Rough figures, taken from calculations and perturbed at random.

At the approximate r2SCAN level, the E(-2/-4) - E_VBM for a H interstitial defect complexed with a La monovacancy in hexagonal lanthanum sesquioxide (P-3m1) is about 3.14 eV.
Within the approximate HSE06 approximation, the association energy for (C_{Ge}-N_{Ge})′′′ from C_{Ge}^{×} + N_{Ge}′ + 2 e⁻ (> 0 is attractive) for a substitutional N dopant complexed with a substitutional C dopant in Ge (germanium) takes the value about 0.65 eV.
When interstitial Ga diffusion in garnet Y3Al5O12 (3+ charge state) is treated with approximate HSE06, the 3D migration energy barrier E_m is 0.56 eV.
For reference, the approximate HSE06 barrier to migration in the [0 1 0] direction for interstitial Mn diffusion in θ-aluminum(III) oxide (neutral charge state, unpaired electrons: 3) is 0.22 eV.
As for the Co–vacancy pair moving on the Au sublattice in Au (gold), the vacancy formation energy E_f with approximate r2SCAN comes out at 0.28 eV.
The approximate r2SCAN result for the energy on the Ge site in the first atomic layer of Si0.5Ge0.5 relative to the main interface site of a substitutional Bi impurity (Ge or Si site) at the Si0.5Ge0.5-on-Si(001) interface (1.69×10¹⁴ per cm²) (remark: the alloy is an ordered stand-in) is -0.02 eV.
The short answer is that the approximate r2SCAN energy change on moving the impurity from bulk silicon to the interface for the GaP/Si(001) heterojunction with Sn replacing an interfacial Si atom (1.69×10¹⁴ per cm²) is about 0.0 eV.
Approximate HSE06 puts the energy change on moving the impurity from bulk silicon to the interface for In in place of Ge or Si at the interface of Si on Si0.75Ge0.25(001) (1.66×10¹⁴ per cm²) (remark: the alloy is an ordered stand-in) at -0.16 eV.
In this work, the valence band lineup (CaO2H2 measured from BaNiF6) for the CaO2H2(0001) [P-3m1]/BaNiF6(11-20) [R-3m] interface at the approximate r²SCAN+rVV10 with HSE06 band edges level is about 2.6 eV.
We report the approximate HSE06 valence band lineup (In0.5Al0.5P measured from In0.5Ga0.5P) for the In0.5Al0.5P-on-In0.5Ga0.5P(001) heterointerface as -0.44 eV.
What does approximate HSE06 + spin-orbit coupling give for the conduction band lineup (MgSe0.75Te0.25 measured from ZnTe) of ZnTe/MgSe0.75Te0.25 on InP(001)? -0.6 eV.
The E(+2/+1) - E_VBM that approximate HSE06 assigns to an O monovacancy complexed with a Ga-on-Hf substitution in HfZrO4 (hafnium zirconate) (Pc, an ordered alloy) is about 0.25 eV.
The approximate HSE06 functional places the association energy for neutral pair from neutral constituents (> 0 is attractive) for an O monovacancy complexed with a Hf-on-Al substitution in rhombohedral lanthanum aluminium oxide at 0.3 eV.
